Machine-learning estimates, not calculations

Task: estimate the surrogate DFT-HSE06 result for the B–La complex (B_Hf–La_Hf) in baddeleyite-type HfO₂.
Answer: Eb for (B_Hf-La_Hf)• from B_Hf• + La_Hf× (positive = bound) 1.91 eV